Machine-learning estimates, not calculations

## Pd4Se(110)/PdCu3(111) stack
ML-predicted r2SCAN+rVV10 results
work of separation: 3.16 J/m²

## Pnnm RuSb2(110) on Cmcm YBO3(100)
ML-predicted r2SCAN+rVV10 results
work of separation: 0.75 J/m²